# Properties predicted by machine learning for materials that may not exist

crystal	theory	remark	predicted Tauc bandgap E_g [eV]
amorphous Hf90Sc7Si3 oxide	ML-r²SCAN with HSE06's shift	a learned potential made the glass; this method failed a lab check	5.50
amorphous 69.3SnO2–20.3P2O5–10.5Ta2O5 (mol%)	ML-r²SCAN with HSE06's shift	a learned potential made the glass; this method failed a lab check	3.84
amorphous 53La2O3–47Al2O3 (mol%)	ML-r²SCAN with HSE06's shift	a learned potential made the glass; this method failed a lab check	5.58
amorphous 83TiO2–17BaO (mol%)	ML-r²SCAN with HSE06's shift	a learned potential made the glass; this method failed a lab check	4.18
amorphous Al59B31W10 oxide	ML-r²SCAN with HSE06's shift	a learned potential made the glass; this method failed a lab check	4.55
amorphous As24Sb50S16Se10	ML-r²SCAN with HSE06's shift	a learned potential made the glass; this method failed a lab check	0.45
amorphous 39.6Al2O3–50.7SiO2–9.7Sc2O3 (mol%)	ML-r²SCAN with HSE06's shift	a learned potential made the glass; this method failed a lab check	6.14
amorphous In9Sb9Te70Se12	ML-r²SCAN with HSE06's shift	a learned potential made the glass; this method failed a lab check	0.62
a-Si0.95Y0.05O1.613N0.241	ML-r²SCAN with HSE06's shift	a learned potential made the glass; this method failed a lab check	5.88
amorphous 71SiO2–29Lu2O3 (mol%)	ML-r²SCAN with HSE06's shift	a learned potential made the glass; this method failed a lab check	6.17
a-As12Al15Se73	ML-r²SCAN with HSE06's shift	a learned potential made the glass; this method failed a lab check	1.52
a-Si0.82B0.18O1.342N0.379	ML-r²SCAN with HSE06's shift	a learned potential made the glass; this method failed a lab check	5.72
amorphous Ba55Hf45 oxide	ML-r²SCAN with HSE06's shift	a learned potential made the glass; this method failed a lab check	4.98
a-Ge27S44Nb29	ML-r²SCAN with HSE06's shift	a learned potential made the glass; this method failed a lab check	1.74
amorphous 56.2ZrO2–20.8TiO2–18.7HfO2–4.2Lu2O3 (mol%)	ML-r²SCAN with HSE06's shift	a learned potential made the glass; this method failed a lab check	4.43
a-Y0.42Zn0.42Al0.16O0.443N0.564	ML-r²SCAN with HSE06's shift	a learned potential made the glass; this method failed a lab check	2.85
amorphous 55Nb2O5–45ZrO2 (mol%)	ML-r²SCAN with HSE06's shift	a learned potential made the glass; this method failed a lab check	4.23
amorphous 49.1SiO2–36.6HfO2–14.3Y2O3 (mol%)	ML-r²SCAN with HSE06's shift	a learned potential made the glass; this method failed a lab check	6.04
amorphous Te41Mo38Sr21 oxide	ML-r²SCAN with HSE06's shift	a learned potential made the glass; this method failed a lab check	3.82
a-La0.61Zr0.39O1.15N0.363	ML-r²SCAN with HSE06's shift	a learned potential made the glass; this method failed a lab check	3.39
amorphous Ti84Pb9La7 oxide	ML-r²SCAN with HSE06's shift	a learned potential made the glass; this method failed a lab check	3.88
amorphous Al88Sr7La5 oxide	ML-r²SCAN with HSE06's shift	a learned potential made the glass; this method failed a lab check	6.04
a-Sb30In12Se37Te21	ML-r²SCAN with HSE06's shift	a learned potential made the glass; this method failed a lab check	1.00
amorphous 83TiO2–17ZnO (mol%)	ML-r²SCAN with HSE06's shift	a learned potential made the glass; this method failed a lab check	4.02